Surrogate-model predictions

Q: What does ML-r2SCAN give for the C interstitial [-2] in GaAs [F-43m] (zinc-blende)?
A: The diffusion barrier is 1.05 eV.

Task: estimate the ML-predicted r2SCAN result for the +1 state of In(i) in TiO2 (rutile).
Answer: diffusion barrier 1.23 eV

Task: estimate the estimated r2SCAN result for the interstitial Mg atom [0] in La2O3 (hexagonal).
Answer: activation energy for migration 1.03 eV

Task: estimate the ML-predicted r2SCAN result for interstitial Zr atoms, q = +2 in ZnS (zinc-blende).
Answer: migration barrier 1.26 eV

Q: What does ML-estimated r2SCAN give for Mn migration by the interstitial mechanism in SiC [P63mc] (4H, charge +2)?
A: The diffusion barrier is 2.9 eV.

Task: estimate the estimated r2SCAN result for S on interstitial sites in charge state 0 in bixbyite Sc2O3.
Answer: migration barrier 1.34 eV

Task: estimate the surrogate HSE06 result for the +3 state of the Cr interstitial in CaF2 (fluorite-type).
Answer: diffusion barrier 2.37 eV

Task: estimate the ML-predicted r2SCAN result for the -1 state of the N_As–V_As complex in zinc-blende AlAs.
Answer: kinetic barrier to long-range diffusion 2.57 eV

Task: estimate the ML-r2SCAN result for vacancy-assisted Bi on Ni sites (with V_Ni) in Ni [Fm-3m] (fcc).
Answer: migration energy 1.44 eV

Task: estimate the estimated r2SCAN result for Bi_Si with a neighbouring V_Si [0] in Si [Fd-3m] (diamond-cubic).
Answer: kinetic barrier to long-range diffusion 1.94 eV

Task: estimate the surrogate r2SCAN result for the Fe interstitial carrying total charge 0 in HfO2 (polar orthorhombic).
Answer: energy barrier for diffusion (excluding formation) 1.57 eV

Task: estimate the estimated HSE06 result for Hf interstitial [0] in SiO2 (α-quartz).
Answer: migration barrier 1.52 eV

Task: estimate the ML-estimated HSE06 result for the As interstitial in charge state +5 in LiTaO3 (rhombohedral).
Answer: migration energy 3.09 eV

Task: estimate the estimated HSE06 result for Pt interstitial carrying total charge 0 in In0.5Ga0.5As, with In and Ga in alternate (001) planes (the real alloy is mostly random).
Answer: long-range migration barrier 0.4 eV

Task: estimate the surrogate r2SCAN result for Cr_C–V_C pair in TiC [Fm-3m] (rock-salt).
Answer: migration barrier 4.79 eV

Task: estimate the estimated r2SCAN result for interstitial Ta in charge state -1 in germanium.
Answer: hopping barrier for long-range diffusion 1.65 eV

Task: estimate the ML-estimated r2SCAN result for Sb in interstitial configuration in the 0 charge state in GaP (zinc-blende).
Answer: kinetic barrier to long-range diffusion 0.76 eV

Q: What does surrogate r²SCAN give for diffusion of interstitial vanadium in tetragonal tin monoxide [P4/nmm, tetragonal] (neutral)?
A: The migration barrier is 0.91 eV.

Q: What does estimated r2SCAN give for interstitial N atoms in the 0 charge state in BeO [P63mc] (wurtzite)?
A: The hopping barrier for long-range diffusion is 1.83 eV.

Task: estimate the surrogate r2SCAN result for Sr substituting Ru and migrating via a Ru vacancy in hcp Ru.
Answer: migration barrier 2.6 eV

Task: estimate the estimated r2SCAN result for the +3 state of Ga(i) in bixbyite In2O3.
Answer: kinetic barrier to long-range diffusion 1.06 eV

Q: What does ML-predicted r2SCAN give for vacancy-mediated Ba_Ga (V_Ga partner) carrying total charge -2 in zinc-blende GaSb?
A: The energy barrier for diffusion (excluding formation) is 2.09 eV.

Q: What does ML-estimated HSE06 give for the +1 state of Re_i in GaN [P63mc] (wurtzite)?
A: The migration barrier is 1.59 eV.

Task: estimate the ML-estimated r2SCAN result for I interstitial with charge +1 in diamond.
Answer: migration barrier 5.64 eV